Estimates, from a fitted model

For each compound: ML-estimated volume per atom [Å³ per atom]; ML-estimated θ_D [kelvin]; ML-estimated Young's modulus [gigapascals]
Cs₂PdSb₂ | 39.1, 124, 20.8
C₅H₅ZnI₃O₆ | 16.02, 188, 17.2
CaCrH₆C₄N₂F₅ | 11.17, 338, 31.1
KRb₂YF₆ | 19.85, 265, 40.9
ErMg₂Ag | 22.3, 254, 69
BaBr4Ge4O4Sr | 23.7, 195, 35.7
PbI₃NO₄F₁₂ | 15.81, 167, 20.4
La₅As₃Br | 27.8, 221, 83